Rough figures, taken from calculations and perturbed at random.

The approximate r2SCAN+rVV10 with HSE06 band edges number for the Schottky barrier Φ_n of Pd5B2(100) (C2/c)/LaTaO4(001) (P21/c) (remark: this method failed a lab check: a barrier's change between two metals on one substrate) is 1.65 eV.
For Li in an interstitial position next to a Ge-on-Si substitution in α-quartz silicon(IV) oxide, the approximate DFT (r2SCAN) metastable charge-state transition level (0/−1) referenced to the VBM is about 4.42 eV.
Entry for C on Si's site next to N on O's site in α-quartz SiO2 (P3221) (remark: the host may rearrange around C_Si–N_O(+1)): approximate DFT (r2SCAN) binding energy (positive = bound) for C_Si^{0} + N_O^{+1} → (C_Si–N_O)^{+1} = 1.30 eV.
When a-Co0.50Si0.50/Si (contact sample 2, dopant: P_Si, plane 4, site 3, NN: 4 Si) is treated with approximate HSE06 (VASP, unrelaxed, k points: 4), the segregation energy relative to the bulk is -0.96 eV.
For the conduction band offset (In0.9375Al0.0625As relative to In0.8125Ga0.1875As) of the Ga0.1875In0.8125As/Al0.0625In0.9375As heterojunction, coherently strained to (001)-oriented InP, approximate HSE06 with spin–orbit coupling yields 0.08 eV.
The approximate r2SCAN (Ansatz, on VASP's structure) electron barrier height shift for a-Ti0.33(Si,Ge)0.67/Si0.5Ge0.5 contact sample 2 with B incorporated on Ge site 3 (layer 1, neighbouring atoms: 1 Ti, 2 Ge, 1 Si) is -0.1 eV.
